{"compound": "Co3RhSe8", "space_group": "I4/mmm, #139", "method": "ML-r2SCAN+rVV10", "enthalpy of formation [eV/atom]": -0.30}